## LiCa5GdP6Pd6 (Im-3m)
ML-r²SCAN results
room-temperature resistivity: 36.3 μΩ-cm

## Na15Li6Sb2N (P31c, #159)
ML-r²SCAN results
room-temperature resistivity: 16.6 μΩ-cm

## NdHoMgSi3SnRu2 (P4mm)
ML-PBEsol results
room-temperature resistivity: 24.8 μΩ-cm

## V4CAs2 (Pbam, #55)
ML-r²SCAN results
room-temperature resistivity: 85 μΩ-cm